Calculated results with some random noise added

crystal & system & functional & remark & E(0/+) - E_VBM [eV] \\
\hline
InP (indium phosphide) & vacancy–Se defect pair (V_In–Se_P) & approximate HSE06 & Se_P–v_In(+1) can rearrange into a lower defect; Se_P–v_In can rearrange into a lower defect & 0.34 \\
c-indium oxide & O–Ga defect pair (O_i–Ga_In) & approximate HSE06 & - & 1.22 \\